Estimated by a model fitted to DFT

According to surrogate r2SCAN+rVV10, bcc K(100) on antiperovskite K3OI(100) (remark: this method failed a lab check: work of separation) has a work of separation of 0.41 J/m².

According to surrogate r2SCAN+rVV10, cubic FeNi3(110) on L21 Co2FeAl(111) has a work of separation of 5.32 J/m².